Estimates, from a fitted model

# ML-estimated modulus of elasticity [gigapascals]; ML-estimated Debye temperature [kelvins]
Ti0.108Si0.432Ta0.22V0.24C = 327 625
Zr3InC2 = 238 481
Ti0.56Mo0.44C = 502 835
HfC0.5802P0.3868 = 345 458
Sc0.73Yb1.27Si2O7 = 198 538
Ta0.34Fe0.66 = 281 406
Ca3Sr2Si2N6 = 122 457
Li2MgGe = 81 463
Ru2O3 (ruthenium(III) oxide) (space group R-3c) = 250 520
Sm0.8Ce0.2 = 48.1 151
P1.33Pt2.67 = 102 203
Ta6AlSiN4 = 323 387
Ir7N3 = 321 342
BeCuGe = 136 410
Ti2V3NO4 = 264 600
CrCuHg3H6O10 = 41.3 235
LiSnCo = 92 310
VC0.776N0.194 = 442 861
CFe3Sn = 213 406
Hf4ScON4 = 351 421
Ti3Si0.54Ge0.46C2 = 319 734
Ni2O3 (nickel(III) oxide) = 194 526
Cu7Si = 152 363
La0.27Ho2.73SbO7 = 215 453
Ti0.9Ga0.1 (space group P63/mmc) = 133 408
Ta0.04Ti0.96 (space group P6/mmm) = 136 399
MoRu3Au = 323 384
HfTiWC3 = 480 610
NiAs3 = 141 328
Cd0.1Mg0.9O = 257 774
C2Hf3Si (space group P63/mmc) = 321 461
Zr2V8C9N = 404 780